GaP(111)B (F-43m)/SrIn$_{2}$O$_{4}$(100) (Pnma), coincidence cell 2 | ML-r2SCAN+rVV10 | interface dipole 0.92 eV